Provenance: each value below was estimated by a machine-learned model emulating the named method, and none was calculated or measured. Some random noise has been added.

Estimated sequential binding energy (energy with which the preformed neutral cluster holds one further neutral interstitial) for a single Co interstitial attached to a single Al3V defect in Si (surrogate HSE06): 2.2 eV.
Going by surrogate HSE06, the incremental interstitial binding energy for an interstitial W atom trapped by the dopant-decorated vacancy As4V in Si (remark: all defects neutral) should be about 1.11 eV.
For reference, the surrogate HSE06 defect binding energy (pair and separate parts all uncharged, positive means bound) for Ni at an interstitial site next to B at an interstitial site in SiGe is 1.71 eV.
The surrogate r2SCAN+rVV10 value of the interfacial work of separation (both surfaces relaxed, impurity retained by the one that binds it more strongly) for the Ru(0001)/TaN(10-10) (tungsten carbide structure) stack with 7.1 O atoms per square nanometre between the layers (remark: this method has passed no lab check, and failed one on pairs that react) is 1.5 J/m2.
Surrogate r2SCAN+rVV10 puts the separation energy per unit area (after relaxation, impurity kept on the side that minimizes the energy) for sinoite-type Si2N2O(010) coated with In(101), with Al at a dose of 3.5e14 cm^-2 at the boundary (remark: this method failed its lab check) at 1.22 J/m2.
